Formula; Space group; Theory; Predicted band gap [eV]
orthorhombic Zn2Sc6ZrGe3; Amm2; ML-r2SCAN+rVV10; 0.00